These calculated values have been blurred a little, so none is exact.

Approximate r2SCAN+rVV10 puts the separation work for I-43d Y2C3(110) on Fm-3m Co2FeAl(110) at 2.42 J/m^2.
Here the E_bind (positive = bound) for neutral defects for the beryllium–vacancy pair in diamond (C) is given by approximate hybrid DFT (HSE06) as about 5.14 eV.
System: a nitrogen dopant on an oxygen site paired with a tantalum dopant on a hafnium site in HfZrO4 (Pc, alloy in an ordered configuration); functional: approximate DFT (r2SCAN); lowest energy found at a separation of 4.26 Å relative to the nearest-neighbor pair (charge state 0): about 0.57 eV.
Note on rhombohedral barium titanate (11-20) grown on cubic magnesium germanide (111): hole barrier from BaTiO3 into Mg2Ge with approximate r2SCAN+rVV10 with HSE06 band edges is about -3.3 eV.
For vacancy-mediated nitrogen diffusion on the oxygen sublattice in zircon-type HfSiO4 (I41/amd, singly negative) (remark: At the highest saddle the closed shell isn't the lowest electronic state), approximate hybrid DFT (HSE06) gives the highest transition-state energy among solute hops as about 3.97 eV.
The approximate DFT (r2SCAN) functional places the transition level ε(+2/0) measured from the VBM for a nitrogen dopant on a carbon site paired with a phosphorus dopant on a silicon site in 4H-SiC at 1.8 eV.
Checked the approximate r2SCAN (VASP, relaxed, k points: 4) segregation energy with respect to a bulk site for sample 3 of the contact of amorphous Ni0.50Si0.50 on silicon with Si replaced by B at plane 1, site 1 (4 Si neighbours) and got -0.33 eV.
If approximate DFT (r2SCAN) is used for tin in nickel at 400 K, the resulting segregation free energy at grain boundaries (ΔF_seg) is -0.60 eV.
Note that the approximate hybrid DFT (HSE06) transition level ε(-2/-3) measured down from the CBM for Si on Hf's site next to Ta on Hf's site in monoclinic HfO2 (P21/c) (remark: some electrons of Si_Hf–Ta_Hf(-2) may be the host's own; some electrons of Si_Hf–Ta_Hf(-3) may be the host's own) is about -0.19 eV.
Result for a nitrogen dopant on an oxygen site paired with a strontium dopant on a hafnium site in monoclinic HfO2 (P21/c) (remark: the host may rearrange around N_O–Sr_Hf(+4); N_O–Sr_Hf(+4) may not be converged), approximate DFT (r2SCAN) level, transition level ε(+4/+3) measured from the VBM: about -0.76 eV.
Entry for the interface of Ga0.0625In0.9375P with Al0.4375In0.5625As, coherently strained to (001)-oriented InP: approximate HSE06 + SOC electron barrier from In0.9375Ga0.0625P into In0.5625Al0.4375As = about -0.1 eV.
Based on approximate r2SCAN+rVV10, the separation work for tetragonal zirconia(101) on a rhombohedral Bi2Te2Se(0001) substrate is estimated at 0.84 J/m^2.
Estimated migration barrier in all three dimensions for Al_i diffusion in zincblende InP (F-43m, singly positive) (approximate DFT (r2SCAN)): about 0.7 eV.
In the approximate hybrid DFT (HSE06) description of a strontium dopant on a lanthanum site paired with the oxygen vacancy in hexagonal La2O3, the metastable transition level ε(-1/-2) measured down from the CBM is about -0.2 eV.
Question: For a Σ19(331) grain boundary in Rh with S in hole 1, what is the GB segregation energy E_seg per defect in approximate r2SCAN (Ansatz, on a learned potential's structure, grain ang: 18, mesh ang: 32, relaxed ang: 12)? Answer: about -1.5 eV.
The E_bind (positive = bound) for Fermi level in the middle of the gap that approximate hybrid DFT (HSE06) assigns to C on S's site next to Ta on Mo's site in 2H-MoS2 (P63/mmc) is -0.4 eV.
Our approximate hybrid DFT (HSE06) estimate of the metastable transition level ε(+7/+6) measured down from the CBM for a carbon dopant on an oxygen site paired with a germanium dopant on an aluminum site in α-Al2O3 (R-3c) (remark: C_O–Ge_Al(+7) can rearrange into a lower defect; C_O–Ge_Al(+7) is lower with its parts further apart; C_O–Ge_Al(+7) may not be converged; the host may rearrange around C_O–Ge_Al(+7)) is about 8.22 eV.
